Surrogate-model predictions

ferroelectric orthorhombic HfO2, nearest-neighbor pair of a Lu atom occupying a Hf site and C on the Hf site
functional: surrogate HSE06
binding energy (positive if they attract) (C_Hf(+3) + Lu_Hf(0) → C_Hf–Lu_Hf(+3)): 0.83 eV